ML estimates for known or invented materials.

orthorhombic Zr₂Sc₂SiNi₂Sn (space group Imm2, orthorhombic) | ML-DFT-r2SCAN | bulk modulus 118 GPa
trigonal Cd₂Mg₈SeS₉ (space group P3m1, trigonal) | ML-DFT-r2SCAN | bulk modulus 59 GPa